Estimated by a model fitted to DFT

compound, symmetry, system, method, remark, result
zinc telluride ZnTe, -, "Co_i migration, q=0", ML-predicted r2SCAN, -, migration barrier 0.29 eV
bulk 2H-WS2, P6_3/mmc, "F_i migration, q=+1", estimated HSE06, -, migration barrier 1.76 eV
alpha-quartz SiO2, -, Zr-Nb pair (Zr_Si–Nb_Si), surrogate HSE06, -, pair binding energy (isolated defects minus complex) for Nb_Si^0 + Zr_Si^0 ⇌ (Nb_Si-Zr_Si)^0 0.25 eV
monoclinic ordered Hf0.5Zr0.5O2, Pc, "Ge-Al pair (Ge_Hf–Al_Hf), alloy in an ordered configuration", estimated HSE06, shallow levels aren't counted, donor level (+/0) above E_v 0.77 eV
rutile (TiO2), -, Ni-vacancy pair (Ni_i–V_O), ML-predicted HSE06, shallow levels aren't counted, triple donor level (3+/2+) above E_v 2.5 eV
monoclinic HfO2, -, Sn-Lu pair (Sn_Hf–Lu_Hf), ML-HSE06, shallow levels aren't counted, acceptor level (0/-) above E_v 0.58 eV
cubic C, Fd-3m, Sr-B pair (Sr_C–B_C), estimated HSE06, -, pair binding energy (isolated defects minus complex) for neutral pair from neutral constituents 3.61 eV
beta-Si3N4, P63/m, C on N's site next to Lu on Si's site, ML-predicted HSE06, -, pair binding energy (isolated defects minus complex) for C_N^+ + Lu_Si^+ + h⁺ ⇌ (C_N-Lu_Si)^3+ 1.33 eV
wurtzite AlN, P63mc, B on Al's site next to Cd on Al's site, estimated HSE06, -, pair binding energy (isolated defects minus complex) for Fermi level at the valence band maximum 0.25 eV
GaP, F-43m, "vanadium migration by the interstitial mechanism, zinc-blende, charge +2", surrogate r2SCAN, -, migration barrier 1.45 eV
Ga2O3, C2/m, "Pd migration by the interstitial mechanism, β-phase, charge +2", ML-HSE06, -, migration barrier 0.95 eV
zircon-type HfSiO4, I4_1/amd, "Lu_i migration, q=+3", ML-r2SCAN, -, migration barrier 1.33 eV